A fitted model's guesses for real and hypothetical materials

According to ML-DFT-r2SCAN, amorphous SiO2/HfO2 with an oxide layer of 50% Ta and 50% Ho (remark: a learned potential made the glass; this method failed a lab check; the HfO2 is largely crystalline) has a gate threshold voltage shift of -0.149 V. According to ML-DFT-r2SCAN, the a-SiO2/a-HfO2 heterostructure with a ternary oxide interlayer of 50 cation% B and 50 cation% La at a cation sheet density of 3.6×10¹⁴ cm⁻² (remark: a learned potential made the glass; this method failed a lab check; the HfO2 is largely crystalline) has a gate threshold voltage shift of -0.466 V. At the ML-DFT-r2SCAN level, amorphous SiO2/HfO2 with a mixed-oxide dipole layer (75% V, 25% Mo) (remark: a learned potential made the glass; this method failed a lab check; the HfO2 is largely crystalline) shows a gate threshold voltage shift of -0.239 V. At the ML-DFT-r2SCAN level, amorphous SiO2/HfO2 with a mixed-oxide dipole layer (50% Al, 50% Pr) (remark: a learned potential made the glass; this method failed a lab check; the HfO2 is largely crystalline) shows a gate threshold voltage shift of -0.328 V. At the ML-DFT-r2SCAN level, amorphous SiO2/HfO2 with a mixed-oxide dipole layer (50% B, 50% Ca) (remark: a learned potential made the glass; this method failed a lab check; the HfO2 is largely crystalline) shows a gate threshold voltage shift of -0.605 V. At the ML-DFT-r2SCAN level, amorphous SiO2/HfO2 with a mixed-oxide dipole layer (75% Cs, 25% P) (remark: a learned potential made the glass; this method failed a lab check; the HfO2 is largely crystalline) shows a gate threshold voltage shift of -1.812 V. According to ML-DFT-r2SCAN, amorphous SiO2/HfO2 with an oxide layer of 75% Yb and 25% Ga (remark: a learned potential made the glass; this method failed a lab check; the HfO2 is largely crystalline) has a gate threshold voltage shift of -0.182 V. At the ML-DFT-r2SCAN level, amorphous SiO2/HfO2 with an oxide layer of 75% U and 25% Na (remark: a learned potential made the glass; this method failed a lab check; the HfO2 is largely crystalline) shows a gate threshold voltage shift of -0.522 V.